Machine-learning estimates, not calculations

At the ML-predicted r2SCAN level, substitutional Ba on the Si sublattice diffusing with a Si vacancy in charge state +2 in SiC [F-43m] (3C) shows an activation energy for migration of 5.21 eV.
At the estimated HSE06 level, Ti substituting Ge and migrating via a Ge vacancy with charge -2 in Ge (diamond-cubic) shows a kinetic barrier to long-range diffusion of 1.45 eV.